Estimated by a model fitted to DFT

Calculations on As_O with a neighbouring V_O [+1] in SrTiO3 (tetragonal) with estimated HSE06 yield a migration enthalpy of 1.85 eV.